monoclinic InSnBiTe₆Pb₃ in P2₁/c; ML-r2SCAN+rVV10; mean linear CTE at 300 K 19 ppm/°C
tetragonal FeV₂H₆ in I4/mmm; ML-r2SCAN, quasi-harmonic to first order; r2SCAN-calculated average linear thermal expansivity at T = 300 K 11 ppm/°C
tetragonal Au₃Mn₈Ti₄ in I4/mmm; ML-r2SCAN, quasi-harmonic to first order; r2SCAN-calculated average linear thermal expansivity at T = 300 K 13 ppm/°C
tetragonal HgBeMg₂S₄ in P4̄m2; ML-r2SCAN, quasi-harmonic to first order; r2SCAN-calculated average linear thermal expansivity at T = 300 K 6 ppm/°C
orthorhombic WCa₂O₅ in Pnma; ML-r2SCAN, quasi-harmonic to first order; r2SCAN-calculated average linear thermal expansivity at T = 300 K 11 ppm/°C
tetragonal Al₄CoU₂Ge₂ in I4/mmm; ML-DFT (r2SCAN); mean linear CTE at 300 K 10 ppm/°C
monoclinic FeVGe₂ in P2₁; ML-r2SCAN, quasi-harmonic to first order; r2SCAN-calculated average linear thermal expansivity at T = 300 K 15 ppm/°C
rhombohedral ThP₂O₇ (thorium diphosphate) in R3̄; ML-r2SCAN, quasi-harmonic to first order; r2SCAN-calculated average linear thermal expansivity at T = 300 K 3 ppm/°C
tetragonal Pt₂ZrHf₃C₄ in I4̄m2; ML-r2SCAN, quasi-harmonic to first order; r2SCAN-calculated average linear thermal expansivity at T = 300 K 6 ppm/°C
tetragonal Mn₃Ge₂ in P4/mbm; ML-r2SCAN, quasi-harmonic to first order; r2SCAN-calculated average linear thermal expansivity at T = 300 K 17 ppm/°C
Mg2NiPd9 in P4/mmm; ML-r2SCAN, quasi-harmonic to first order; r2SCAN-calculated average linear thermal expansivity at T = 300 K 13 ppm/°C
monoclinic GaAl₇N₈ in Cm; ML-r2SCAN, quasi-harmonic to first order; r2SCAN-calculated average linear thermal expansivity at T = 300 K 3 ppm/°C
cubic Ga₂Mn₃MgLa₂ in Pm3̄m; ML-DFT (r2SCAN); mean linear CTE at 300 K 17 ppm/°C
tetragonal HgPbO in P4/nmm; ML-DFT (r2SCAN); mean linear CTE at 300 K 22 ppm/°C
monoclinic Ba₈Sr₂O₂₁ in C2/m; ML-DFT (r2SCAN); mean linear CTE at 300 K 19 ppm/°C
orthorhombic LiAsN₂ in Pna2₁; ML-r2SCAN, quasi-harmonic to first order; r2SCAN-calculated average linear thermal expansivity at T = 300 K 9 ppm/°C
NbNiV2 in Pnma; ML-DFT (r2SCAN); mean linear CTE at 300 K 8 ppm/°C
orthorhombic Be₂CdTe₃ in Cmc2₁; ML-r2SCAN, quasi-harmonic to first order; r2SCAN-calculated average linear thermal expansivity at T = 300 K 9 ppm/°C
orthorhombic Ru₁₀IrFeGa₁₂ in Pnnn; ML-r2SCAN, quasi-harmonic to first order; r2SCAN-calculated average linear thermal expansivity at T = 300 K 9 ppm/°C
orthorhombic BiSr₂F in Cmce; ML-DFT (r2SCAN); mean linear CTE at 300 K 18 ppm/°C
La4CuGe8 in Pmm2; ML-r2SCAN, quasi-harmonic to first order; r2SCAN-calculated average linear thermal expansivity at T = 300 K 13 ppm/°C
SrDyYSe4 in Pnma; ML-r2SCAN, quasi-harmonic to first order; r2SCAN-calculated average linear thermal expansivity at T = 300 K 12 ppm/°C
triclinic SnSr₄N₄ in P1̄; ML-r2SCAN, quasi-harmonic to first order; r2SCAN-calculated average linear thermal expansivity at T = 300 K 10 ppm/°C
vigezzite (calcium metaniobate); ML-DFT (r2SCAN); mean linear CTE at 300 K 9 ppm/°C